Surrogate-model predictions for known or invented materials:

Crystal & Symmetry & Method & Result \\
\hline
AsCs3Se3 & P21/m & ML-r2SCAN + SOC & r2SCAN gap with the coupling 2.0 eV \\
Cs4FePbTl4 & C2/c & ML-r2SCAN & highest plasma frequency 1.3 eV \\